formula	space group	functional	result
K2CdTe2	Pbcn	ML-r²SCAN	hole effective mass 1.40 m_e
orthorhombic Cs3NaTc6C6N6S8	Pmna, orthorhombic	ML-r²SCAN	hole effective mass 10.1 m_e
orthorhombic NbLa3O7	Cmcm, orthorhombic	ML-r²SCAN+rVV10, without spin-orbit coupling, averaged at 300 K, over all directions	average hole effective mass 2.22 m_e
monoclinic NaICl4	C2/c, monoclinic	ML-r²SCAN+rVV10	hole effective mass 5.9 m_e
BaAg2As4O12	P4/nbm	ML-r²SCAN	hole effective mass 3.6 m_e
rhombohedral IrMgBa3O6	R-3c, rhombohedral	ML-HSE	hole effective mass 2.69 m_e
triclinic C16H13NO	P-1, triclinic	ML-r²SCAN+rVV10, averaged at 300 K	average hole effective mass 7.9 m_e
K2Sr5(HPO4)6·4H2O	P-1	ML-r²SCAN+rVV10	hole effective mass 23.6 m_e
monoclinic InSr2SbO	P21/m, monoclinic	ML-r²SCAN+rVV10	hole effective mass 0.41 m_e
NaDyS2	R-3m	ML-r²SCAN+rVV10	hole effective mass 0.99 m_e
monoclinic Nb2CoCa3O9	C2/m, monoclinic	ML-r²SCAN+U	hole effective mass 6.5 m_e
hexagonal W3Mg2O8	P63mc, hexagonal	ML-r²SCAN+U	hole effective mass 7.5 m_e
Ac2WO3(SeO3)3	P-1	ML-r²SCAN	hole effective mass 6.4 m_e
orthorhombic FeP4Se3Cl	Cmce, orthorhombic	ML-r²SCAN+rVV10	hole effective mass 2.72 m_e
tetragonal AlCaBaHO3	I4mm, tetragonal	ML-r²SCAN	hole effective mass 1.36 m_e
orthorhombic Sn3BaTeS3F4	Cmm2, orthorhombic	ML-r²SCAN+rVV10	hole effective mass 1.04 m_e
tetragonal Sc2Pr2BaO7	P42/mnm, tetragonal	ML-r²SCAN+rVV10, without spin-orbit coupling, averaged at 300 K, over all directions	average hole effective mass 3.8 m_e
cubic InHo2B3O9	P-43m, cubic	ML-r²SCAN+rVV10, averaged at 300 K	average hole effective mass 4.9 m_e
rhombohedral PbCa3Cl8	R-3m, rhombohedral	ML-r²SCAN+rVV10	hole effective mass 1.93 m_e
K3Li3SiSn2S9	Cmc21	ML-r²SCAN	hole effective mass 2.49 m_e
triclinic MnHgSiS5	P-1, triclinic	ML-r²SCAN+U	hole effective mass 1.43 m_e
tetragonal TaCrO4	I41md, tetragonal	ML-r²SCAN+U	hole effective mass 4.6 m_e
monoclinic NOI	P21/c, monoclinic	ML-r²SCAN+rVV10	hole effective mass 1.31 m_e
orthorhombic Hg2MgS3	Cmc21, orthorhombic	ML-r²SCAN+rVV10	hole effective mass 1.22 m_e